A fitted model's guesses for possibly hypothetical materials

We ran ML-r²SCAN+rVV10 with HSE06 band edges on a P4/mmm MnPt(001)/C2/m Zn2V2O7(110) stack (remark: this method failed a lab check) and found that its n-type barrier height is 0.3 eV.